A machine-learned model estimated all of the following values to approximate the stated functional; they are not calculations or measurements. Some random noise has been added.

Estimated interfacial segregation energy (energy at the preferred interface site, taking the semiconductor interior as zero) for a single Nb interstitial where Hf2Ga meets SiGe(001) (remark: an idealized interface) (surrogate r2SCAN): -2.7 eV.
The surrogate HSE06 overall binding energy for the Sb2V complex in Si (remark: all defects neutral) is 2.9 eV.
Within surrogate r2SCAN, the energy of segregation (dopant at the optimal interface site minus dopant in the semiconductor) for the F interstitial at the plane of contact between Cu (fcc) and Si(001) (remark: an idealized interface) comes to -1.35 eV.
When the 1NN complex of Na substituting for Si with the Na interstitial in SiGe, ordered as zinc blende (the real alloy is random) (remark: all defects neutral) is treated with surrogate HSE06, the pairwise binding energy is 2.1 eV.
The surrogate r2SCAN functional places the work of separation (relaxed separated slabs minus the joined interface, per unit area, with the impurity on its preferred side) for Bi(0001) bonded to TiSi2(010) (C49 structure) with 13.3 S atoms per square nanometre in between (remark: not checked against measurements) at about 0.0 J/m2.
Note that the surrogate HSE06 pair binding energy (neutral charge states, negative if unbound) for Ni substituting for Ti next to Ru at an interstitial site in tetragonal SrTiO3 is 4.4 eV.
The short answer is that the surrogate r2SCAN work of separation (relaxed separated slabs minus the joined interface, per unit area, with the impurity on its preferred side) for the CuPd(110)/monoclinic tungsten trioxide-type WO3(010) boundary decorated with 1.1e15 C atoms per square centimetre (remark: not checked against measurements) is 0.6 J/m².
Result for an overlayer of Mo(110) on Sr-ended SrHfO3(010) (orthorhombic perovskite structure) with O at an areal density of 12.0 nm^-2 at the buried interface (remark: not checked against measurements), surrogate r2SCAN level, relaxed work of adhesion: about 0.6 J/m2.
Based on surrogate HSE06, the binding energy (separated minus paired, all defects neutral) for a pair of adjacent defects in monolayer WS2 comprising the Hf adatom and an extra Ta atom on the monolayer is estimated at about 2.3 eV.
As for the interface between Au(001) and Si-ended FeSi-type CoSi(111) containing 1.1e15 F atoms per square centimetre (remark: not checked against measurements), the relaxed adhesion energy (work per area to split the interface, minimized over which surface keeps the impurity) with surrogate r2SCAN comes out at 0.1 J/m2.
Density functional theory with surrogate HSE06 puts the defect-defect binding energy for germanium containing an extra Zr atom between lattice sites and the Cr-on-Ge substitution as nearest neighbours (remark: all defects neutral) at 2.2 eV.
According to surrogate HSE06, the total binding energy for a cluster of two C substituted next to a vacancy in silicon (remark: all defects neutral) equals 0.9 eV.
Based on surrogate r2SCAN, the best-site segregation energy (interface minus semiconductor interior) for a single Au interstitial at the junction of CoSi2 and Si(110) (remark: an idealized interface) is estimated at -2.2 eV.
The neutral-pair binding energy obtained with surrogate HSE06 for the first-neighbour pair formed by the Ag interstitial and one Ni atom in place of a host Al atom in LaAlO3 is 1.4 eV.
